formula & symmetry & method & remark & highest zone-center phonon [cm⁻¹] \\
\hline
Lu$_3$CuRhSe$_3$O$_{14}$ & Pm & ML-r2SCAN & without LO-TO splitting & 852 \\
orthorhombic SrBi$_2$Nb$_2$O$_9$ & - & ML-HSEsol & without LO-TO splitting & 934 \\
Na$_2$MnSnTeSe$_3$ & C2 & ML-r2SCAN+rVV10 & without LO-TO splitting & 248 \\
Sr$_2$HfSe$_4$ & Pmc2$_1$ & ML-r2SCAN+rVV10 & without LO-TO splitting & 233 \\
ScAlAs2 & P42212 & ML-r2SCANh & without LO-TO splitting & 361 \\
NiPtS$_4$ & P2/m & ML-r2SCAN+rVV10 & without LO-TO splitting & 381 \\
SnSbSe$_2$Cl & P2$_1$/m & ML-HSE06+D3 & without LO-TO splitting & 244 \\
Cu2Gd2O5 & Pna21 & ML-r2SCAN+U & without LO-TO splitting & 634 \\
AgAs$_4$Ru$_6$O$_{23}$ & P2 & ML-PBEsol+U & without LO-TO splitting & 790 \\
BaMn$_2$(P$_2$O$_7$)$_2$ & P1 & ML-r2SCAN+U & without LO-TO splitting & 1245 \\
Gd$_2$MoO$_6$ & P2$_1$2$_1$2$_1$ & ML-r2SCAN+U & without LO-TO splitting & 843 \\
LiCo(SeO$_4$)F & P-1 & ML-r2SCAN+U & without LO-TO splitting & 913 \\
Ni$_5$O$_8$ & P2/m & ML-r2SCAN & without LO-TO splitting & 687 \\
Sr2TiO4 & C2/m & ML-r2SCAN & without LO-TO splitting & 762 \\
KRbN$_2$O$_6$ & P4/mcc & ML-r2SCAN & without LO-TO splitting & 1429 \\
CrP2 & Pnnm & ML-r2SCAN & without LO-TO splitting & 479 \\